Surrogate-model predictions

ML-predicted r²SCAN+rVV10 gives P21/c Co2Al9(001) on Fd-3m LaMg2(100) a work of separation of 2.34 J/m².

ML-predicted r²SCAN+rVV10 gives a tetragonal MoSi2(001)/tetragonal RuO2(110) junction a work of separation of 3.59 J/m².

ML-predicted r²SCAN+rVV10 gives a cubic Pd(110)/orthorhombic NiB(111) junction a work of separation of 3.71 J/m².

ML-predicted r²SCAN+rVV10 gives a cubic Sc3InN(100)/cubic Be2C(111) junction (remark: this method failed a lab check: work of separation) a work of separation of 1.47 J/m².

ML-predicted r²SCAN+rVV10 gives an orthorhombic YGe(111)/rhombohedral Ni3C(01-12) junction a work of separation of 3.29 J/m².

ML-predicted r²SCAN+rVV10 gives Pm-3m PrB6(111) on Fd-3m LaNi2(111) a work of separation of 2.26 J/m².

ML-predicted r²SCAN+rVV10 predicts that a cubic Ni3Si(110)/rhombohedral Tl2O(0001) junction (remark: this method failed a lab check: work of separation) has a work of separation of 1.69 J/m².

ML-predicted r²SCAN+rVV10 gives a cubic LuS(100)/cubic ThGe(100) junction a work of separation of 1.3 J/m².

ML-predicted r²SCAN+rVV10 predicts that a hexagonal WC(10-10)/TaN(10-10) (P-62m) junction has a work of separation of 4.51 J/m².

ML-predicted r²SCAN+rVV10 gives a rhombohedral Bi2Te3(0001)/orthorhombic Bi2S3(100) junction a work of separation of 0.24 J/m².

ML-predicted r²SCAN+rVV10 gives an orthorhombic MgTi2O5(001)/orthorhombic RuP2(010) junction a work of separation of 0.86 J/m².

ML-predicted r²SCAN+rVV10 gives Co(0001)/B2O3(01−11) (remark: this method failed a lab check: a work of adhesion's change between two substrates) a work of separation of 0.57 J/m².

ML-predicted r²SCAN+rVV10 predicts that a monoclinic CuAl(001)/orthorhombic FeAl3Si2(001) junction has a work of separation of 3.04 J/m².

ML-predicted r²SCAN+rVV10 predicts that R-3m As(0001) on Fm-3m NaF(100) (remark: this method failed a lab check: work of separation) has a work of separation of 0.24 J/m².

ML-predicted r²SCAN+rVV10 predicts that Pnma SrIn2O4(001) on Pnma Ca2SiO4(100) has a work of separation of 1.14 J/m².

ML-predicted r²SCAN+rVV10 predicts that Pm-3m Ti3AlN(100) on P63/mmc Cd(10-11) has a work of separation of 2.09 J/m².

ML-predicted r²SCAN+rVV10 gives a cubic SrTl(111)/SiO2(001) (P41212) junction (remark: this method failed a lab check: work of separation) a work of separation of 2.54 J/m².

ML-predicted r²SCAN+rVV10 predicts that a monoclinic Nb6C5(11-1)/cubic ZrB12(111) junction has a work of separation of 4.08 J/m².

ML-predicted r²SCAN+rVV10 predicts that a hexagonal Mg(10-10)/cubic SrTl(110) junction has a work of separation of 1.22 J/m².

ML-predicted r²SCAN+rVV10 gives a cubic Rh2P(100)/orthorhombic Pd7Se4(010) junction a work of separation of 2.73 J/m².

ML-predicted r²SCAN+rVV10 predicts that Li(110)/Li3PO4(110) (remark: this method failed a lab check: a work of adhesion's change between two substrates) has a work of separation of 0.72 J/m².

ML-predicted r²SCAN+rVV10 predicts that a cubic Ti3AlC(100)/cubic ZrN(100) junction has a work of separation of 2.76 J/m².

ML-predicted r²SCAN+rVV10 gives a cubic Mg2Sn(110)/orthorhombic Rb2PtS2(001) junction a work of separation of 0.28 J/m².

ML-predicted r²SCAN+rVV10 predicts that a hexagonal SrAgP(10-14)/cubic CsF(100) junction has a work of separation of 0.59 J/m².

ML-predicted r²SCAN+rVV10 predicts that a rhombohedral Pt2Te3(0001)/cubic SiC2N4(100) junction (remark: this method failed a lab check: work of separation) has a work of separation of 0.31 J/m².

ML-predicted r²SCAN+rVV10 predicts that a tetragonal TiAl(001)/monoclinic BiSe2(100) junction (remark: this method failed a lab check: work of separation) has a work of separation of 3.81 J/m².

ML-predicted r²SCAN+rVV10 gives V(110) on TiSi(001) (FeB structure) (remark: this method has passed no lab check, and failed one on pairs that react) a work of separation of 4.16 J/m².

ML-predicted r²SCAN+rVV10 gives Fm-3m YB12(110) on Pnma Sb2S3(101) (remark: this method failed a lab check: work of separation) a work of separation of 1.83 J/m².

ML-predicted r²SCAN+rVV10 predicts that a tetragonal Ta5Si3(110)/cubic ZrCoBi(110) junction (remark: this method failed a lab check: work of separation) has a work of separation of 3.11 J/m².

ML-predicted r²SCAN+rVV10 gives a tetragonal Pt2Si(101)/cubic Ge(100) junction (remark: this method failed a lab check: work of separation) a work of separation of 2.41 J/m².

ML-predicted r²SCAN+rVV10 predicts that I4/mmm In(101) on P63/mmc Be(0001) has a work of separation of 1.37 J/m².

ML-predicted r²SCAN+rVV10 predicts that a trigonal ZrTe2(0001)/cubic GaAs(110) junction (remark: this method failed a lab check: work of separation) has a work of separation of 0.24 J/m².